Properties predicted by machine learning for known or invented materials (not first-principles results)

## monoclinic BaO10Te3 (#14)
ML-r2SCAN meta-GGA results
electronic permittivity: 3.74

## Zn3PtO5 (P-1)
ML-PBEsol+U results
electronic permittivity: 6.30

## monoclinic AlAsIn2P2 (#4)
ML-HSE06 hybrid DFT results
electronic permittivity: 8.9

## monoclinic Al3Cu3Ga4S18Sn3 (#14)
ML-r2SCAN meta-GGA results
electronic permittivity by r2SCAN: 6.54

## Cs2CeS2Cl2 (I4/mmm)
ML-HSE06 hybrid DFT results
electronic permittivity: 4.19

## La15DyO24 (C2)
ML-r²SCAN and HSE06 results
electronic permittivity: 3.75

## elpasolite CrF6H8N2Na
ML-HSE06 hybrid DFT results
electronic permittivity: 2.10

## monoclinic AgCr5S8 (#11)
ML-r²SCAN and r²SCAN+rVV10 results
electronic permittivity: 10.2

## tetragonal Ba4F10Ni (#87)
ML-r2SCAN meta-GGA results
electronic permittivity: 2.36

## trigonal K4MnMo4O15 (#147)
ML-r²SCAN+U and HSE06 results
electronic permittivity: 3.03

## monoclinic CuKP2Se5 (#14)
ML-r2SCAN meta-GGA results
electronic permittivity by r2SCAN: 6.23

## triclinic Lu6Mn4O25V4 (#2)
ML-r²SCAN+U and HSE06 results
electronic permittivity: 5.00

## Ba7Nb2Cu3At2O15 (P31)
ML-HSE06 hybrid DFT results
electronic permittivity: 5.10

## orthorhombic O11SrTi5 (#71)
ML-HSE06, on the structure from r²SCANh results
electronic permittivity in HSE06: 5.31

## RbSrAmGeBi2S8 (P21)
ML-r2SCAN meta-GGA results
electronic permittivity by r2SCAN: 6.27

## monoclinic CaNa2O8Si3 (#4)
ML-HSE06 hybrid DFT results
electronic permittivity: 2.42